Estimates, from a fitted model

# ML-estimated volume per atom [Å³ per atom]; ML-estimated Debye temperature [K]; ML-estimated linear expansion coefficient [10⁻⁶/K]
BiCr0.35Mn0.65O3, 12.39 327 10.0
Al2NaPt4, 15.87 284 11.4
BC2FeNaO11, 14.10 314 22.3
K2AgS6Rh3, 19.78 273 13.0
PSeTa (P2_1/c), 17.89 333 8.3
Tl2SrH12Se2O14, 11.92 229 26.8
Cs16N8OTa2, 32.4 111 28.7
GeTi2, 16.18 484 10.7
P2MoO6 (P-1), 13.10 395 12.4
SnH6C2SOCl2, 14.48 204 26.8
C8CdCoO8P, 16.80 295 8.6
Co2FH3I9O6, 24.5 143 26.3
F6SrTb, 13.54 303 17.3
Ba4Fe4O11, 13.73 390 12.9
FeGe3H5O3, 12.16 282 17.8
Er0.8Al0.2VO4, 12.86 441 4.8
NaLa2AuO5 (P-4b2), 14.62 334 13.6
BeLa2O11Si3Sr, 12.75 507 8.3
Cd3NPd, 16.94 228 14.3
Eu4Ge3Te5, 31.1 187 14.3
GaTi, 15.97 452 11.4
CoMnO8W3, 11.18 393 7.1
K3YbTi2O7, 15.01 405 11.8
CsS2Y, 28.8 268 15.0